Estimated by a model fitted to DFT

Cr_i migration in ordered Hf0.5Zr0.5O2 (Pc, monoclinic) (ordered ferroelectric, q = +3) was studied in surrogate HSE06 hybrid DFT, where its migration barrier equals 2.73 eV.
Vacancy-mediated arsenic diffusion on the nitrogen sublattice in AlN (q = -1) was studied in surrogate r2SCAN meta-GGA, where its migration barrier equals 4.96 eV.
Within ML-HSE06 hybrid DFT, an antimony–lithium defect pair (Sb_Si–Li_i) in Si is found to have a binding energy of the complex (positive if bound) for (Sb_Si-Li_i)⁰ formed from Sb_Si¹⁺ + Li_i¹⁺ + 2 e⁻ of -0.1 eV.
Within ML-estimated HSE06 hybrid DFT, an arsenic–beryllium defect pair (As_Zr–Be_Zr) in m-ZrO2 (remark: shallow levels aren't counted) is found to have a (1+/1−) thermodynamic transition level above the valence band edge of 1.35 eV.
Within ML-estimated HSE06 hybrid DFT, an arsenic–chlorine defect pair (As_O–Cl_O) in c-In2O3 (remark: shallow levels aren't counted) is found to have a (6+/4+) thermodynamic transition level above the valence band edge of 0.89 eV.
Cr_i migration in Al2O3 (R-3c, rhombohedral) (corundum, q = 0) was studied in estimated r2SCAN meta-GGA, where its migration barrier equals 2.92 eV.
A potassium–nitrogen defect pair (K_Si–N_O) in sinoite (Si2N2O) was studied in estimated HSE06 hybrid DFT (remark: shallow levels aren't counted), where its (3−/4−) thermodynamic transition level below the conduction band edge equals 2.15 eV.
A silicon–tungsten defect pair (Si_Hf–W_Hf) in HfO2 (Pca21, orthorhombic) was studied in estimated HSE06 hybrid DFT (remark: shallow levels aren't counted), where its (6−/8−) thermodynamic transition level above the valence band edge equals 5.94 eV.
An aluminum dopant on a gallium site next to interstitial vanadium in GaN was studied in ML-estimated HSE06 hybrid DFT, where its binding energy of the complex (positive if bound) for (Al_Ga-vanadium_i)²⁺ formed from Al_Ga⁰ + vanadium_i²⁺ equals 0.02 eV.
Within estimated HSE06 hybrid DFT, a phosphorus–copper defect pair (P_Si–Cu_i) in 4H-SiC is found to have a binding energy of the complex (positive if bound) for (P_Si-Cu_i)¹⁺ formed from P_Si¹⁺ + Cu_i⁰ of 0.28 eV.
A boron–chromium defect pair (B_C–Cr_i) in C (Fd-3m, cubic) was studied in ML-estimated HSE06 hybrid DFT (remark: shallow levels aren't counted), where its (0/1−) thermodynamic transition level above the valence band edge equals 5.04 eV.
Within ML-HSE06 hybrid DFT, a nitrogen–fluorine defect pair (N_O–F_i) in ZnO (remark: shallow levels aren't counted) is found to have a (1+/0) thermodynamic transition level above the valence band edge of 1.25 eV.
An arsenic–phosphorus defect pair (As_N–P_B) in hexagonal BN was studied in ML-predicted HSE06 hybrid DFT, where its binding energy of the complex (positive if bound) for (As_N-P_B)¹⁺ formed from As_N⁰ + P_B¹⁺ equals 1.71 eV.
Within ML-predicted HSE06 hybrid DFT, a vacancy–potassium defect pair (V_Si–K_i) in beta-Si3N4 (remark: shallow levels aren't counted) is found to have a (1−/2−) thermodynamic transition level below the conduction band edge of 3.44 eV.
A titanium–nitrogen defect pair (Ti_Sn–N_i) in rutile SnO2 (P42/mnm, tetragonal) was studied in ML-predicted HSE06 hybrid DFT (remark: shallow levels aren't counted), where its (3+/2+) thermodynamic transition level above the valence band edge equals 0.6 eV.
Within ML-predicted HSE06 hybrid DFT, a magnesium–tantalum defect pair (Mg_W–Ta_W) in 2H-WS2 (P63/mmc, hexagonal) is found to have a binding energy of the complex (positive if bound) for (Mg_W-Ta_W)³⁻ formed from Mg_W²⁻ + Ta_W¹⁻ of -1.1 eV.
A gold–indium defect pair (Au_Ge–In_Ge) in Ge was studied in ML-HSE06 hybrid DFT, where its binding energy of the complex (positive if bound) for (Au_Ge-In_Ge)²⁻ formed from Au_Ge¹⁻ + In_Ge¹⁻ equals 0.36 eV.
Within ML-estimated HSE06 hybrid DFT, Ga on Si's site next to interstitial Fe in ZrSiO4 (I41/amd) is found to have a binding energy of the complex (positive if bound) for (Ga_Si-Fe_i)¹⁻ formed from Ga_Si¹⁻ + Fe_i⁰ of 0.25 eV.
A carbon–vacancy defect pair (C_Ti–V_Ti) in rutile TiO2 was studied in ML-HSE06 hybrid DFT, where its binding energy of the complex (positive if bound) for (C_Ti-V_Ti)¹⁺ formed from C_Ti¹⁺ + V_Ti⁰ equals 0.74 eV.
H migration by the interstitial mechanism in GeO2 (P3121) (α-quartz, charge -1) was studied in ML-HSE06 hybrid DFT, where its migration barrier equals 0.68 eV.
A potassium–carbon defect pair (K_Ga–C_i) in GaSb was studied in surrogate HSE06 hybrid DFT, where its binding energy of the complex (positive if bound) for (K_Ga-C_i)²⁻ formed from K_Ga²⁻ + C_i⁰ equals 0.53 eV.
Within ML-HSE06 hybrid DFT, a cadmium–zirconium defect pair (Cd_Si–Zr_Si) in alpha-quartz SiO2 (P3221, trigonal) is found to have a binding energy of the complex (positive if bound) for (Cd_Si-Zr_Si)²⁻ formed from Cd_Si²⁻ + Zr_Si⁰ of -0.03 eV.
Within estimated HSE06 hybrid DFT, interstitial Cu next to interstitial Mn in β-Ga2O3 (C2/m) (remark: shallow levels aren't counted) is found to have a (2+/1+) thermodynamic transition level above the valence band edge of 3.28 eV.
Within surrogate HSE06 hybrid DFT, a carbon–zirconium defect pair (C_B–Zr_B) in zincblende BAs (remark: shallow levels aren't counted) is found to have a (2+/1+) thermodynamic transition level above the valence band edge of 0.89 eV.
C on Se's site next to C on Zn's site in zinc-blende ZnSe (F-43m) was studied in estimated HSE06 hybrid DFT, where its binding energy of the complex (positive if bound) for (C_Se-C_Zn)¹⁺ formed from C_Se¹⁻ + C_Zn²⁺ equals 2.04 eV.
Within ML-r2SCAN meta-GGA, Co_i migration in ZnTe (q = 0) is found to have a migration barrier of 0.34 eV.
Interstitial vanadium diffusion in InP (q = +3) was studied in ML-predicted HSE06 hybrid DFT, where its migration barrier equals 1.47 eV.
Within estimated HSE06 hybrid DFT, a sodium–phosphorus defect pair (Na_Si–P_Si) in HfSiO4 (I41/amd, tetragonal) is found to have a binding energy of the complex (positive if bound) for (Na_Si-P_Si)²⁻ formed from Na_Si³⁻ + P_Si¹⁺ of 1.05 eV.
Within ML-HSE06 hybrid DFT, a selenium–strontium defect pair (Se_O–Sr_La) in A-La2O3 is found to have a binding energy of the complex (positive if bound) for Fermi level in the middle of the gap of 0.21 eV.
Nb migration by the interstitial mechanism in InGaZnO4 (P2/m) (ordered crystalline, charge +2) was studied in surrogate r2SCAN meta-GGA, where its migration barrier equals 1.17 eV.